Predictions of a model fitted to DFT

With ML-r²SCAN, we obtain for LaTaZn2SO9 (space group #74) an electron band mass of 1.05 m₀. Calculations on F-43m ZnTe(110) on Fm-3m BaO(100) with ML-r2SCAN+rVV10 with HSE06 band edges yield a valence band discontinuity ΔE_v (positive if higher in ZnTe) of 0.42 eV. Calculations on a fluorine-site vacancy in Na3Sn2BrF6 (space group #167) with ML-DD-RSH-CAM (remark: further charges may be stable) yield a (+/0) donor level above the valence band of 3.87 eV. With an ML model of an optimally tuned hybrid with spin-orbit coupling, we obtain for LiZn2AlS4 (space group #31) an estimated E_gap of 5.05 eV.